Machine-learning estimates, not calculations

When a single F atom replacing S and a single F interstitial on neighbouring sites in zinc-blende ZnS is calculated with estimated HSE06, the reaction energy gain for F_S(-1) + F_i(-1) → F_S–F_i(-2) is 0.31 eV. When a C_O substitution paired with substitutional yttrium on the gallium sublattice in β-Ga2O3 is calculated with ML-estimated HSE06, the fixed-charge binding energy (q = +4) is -0.44 eV. When a nearest-neighbor pair of a nickel atom at an interstitial site and fluorine replacing an oxygen atom in wurtzite ZnO is calculated with ML-predicted HSE06, the binding energy for E_F pinned at mid-gap is -0.58 eV. We ran ML-predicted HSE06 on interstitial Cl next to interstitial Mn in silicon (remark: shallow levels aren't counted) and found that its +1/0 ionization level above the VBM is 0.75 eV. When the nearest-neighbour pair of Sr at a site normally held by Ga and Li occupying one Ga site in wurtzite GaN (P63mc) is calculated with ML-HSE06, the binding energy for Li_Ga(0) + Sr_Ga(0) → Li_Ga–Sr_Ga(0) is 1.83 eV. When one Y atom in place of a host Sn atom next to Zn at a site normally held by Sn in rutile SnO2 is calculated with ML-estimated HSE06, the binding energy associated with Y_Sn(-1) + Zn_Sn(0) → Y_Sn–Zn_Sn(-1) is 0.88 eV. When mobile interstitial Ge in charge state +2 in GaP (F-43m) (zinc-blende) is calculated with ML-r2SCAN, the rate-limiting migration barrier is 1.27 eV. When Mg on Hf's site next to interstitial O in HfO2 (Pca21) is calculated with ML-HSE06 (remark: shallow levels aren't counted), the ε(0/-2) referenced to the valence band edge is 1.66 eV. When the 1NN complex of the O_i defect with substitutional N on the O site in HfZrO4 (Pc) (an ordered alloy) is calculated with ML-predicted HSE06, the charge-neutral pair binding energy is 1.3 eV. We ran ML-predicted HSE06 on the Se_S-H_i complex in bulk 2H-WS2 and found that its binding energy with the Fermi level at the conduction band's bottom is 0.06 eV. When the 1NN complex of Ge occupying one Sc site with interstitial Na in bixbyite Sc2O3 is calculated with ML-predicted HSE06, the pair binding energy (Ge_Sc(+1) + Na_i(+1) → Ge_Sc–Na_i(+2)) is 0.1 eV. When the first-neighbour pair formed by Be on the In sublattice and Ga substituting for In in bixbyite In2O3 is calculated with ML-HSE06, the pair binding energy (Be_In(0) + Ga_In(0) → Be_In–Ga_In(0)) is 0.12 eV.